Machine-learning estimates, not calculations

formula & space group & system & theory & remark & result \\
\hline
polar orthorhombic HfO$_2$ & - & N$_\text{i}$ migration, singly negative & ML-DFT-HSE06 & - & migration barrier 1.05 eV \\
4H-SiC & - & Ru–vacancy pair moving on the Si sublattice, doubly positive & estimated DFT-r2SCAN & - & migration barrier 5.44 eV \\
monoclinic ZrO2 & P21/c & Mn on Zr's site next to a vacancy of O & ML-predicted DFT-HSE06 & - & binding energy (positive means attraction) for neutral pair from neutral constituents 4.42 eV \\
corundum (Al$_2$O$_3$) & - & (Cd$_\text{Al}$–C$_\text{Al}$) defect complex & surrogate DFT-HSE06 & shallow levels aren't counted & E(+/0) - E$_{VBM}$ 1.09 eV \\